Lu3HfP4 in Cmmm, neutral P vacancy, P-rich by ML-DFT-r2SCAN -> defect formation enthalpy ΔHf 4.04 eV
SmTh3N4 in R-3m, no. 166, neutral missing nitrogen atom (V_N), N-rich by ML-DFT-r2SCAN -> defect formation enthalpy ΔHf 4.24 eV
Ba3NpN4 in Pmn21, neutral N vacancy, N-rich by ML-DFT-r2SCAN -> defect formation enthalpy ΔHf 1.69 eV
Co3Al4 in Ia-3d, no. 230, neutral missing aluminum atom (V_Al), Al-rich by ML-DFT-r2SCAN -> defect formation enthalpy ΔHf 2.91 eV
FeNbS3 in P21/m, no. 11, neutral missing niobium atom (V_Nb), Nb-rich by ML-r2SCAN+rVV10 -> defect formation enthalpy ΔHf 4.42 eV
LuSi2Al in P63/mmc, no. 194, neutral missing silicon atom (V_Si), Si-rich by ML-DFT-r2SCAN -> defect formation enthalpy ΔHf 0.33 eV
ScAl3Se6 in P-31c, neutral Se vacancy, Se-rich by ML-DFT-r2SCAN -> defect formation enthalpy ΔHf 3.14 eV
FeRh2Cu in P4/mmm, no. 123, neutral missing iron atom (V_Fe), Fe-rich by ML-DFT-r2SCAN -> defect formation enthalpy ΔHf 2.37 eV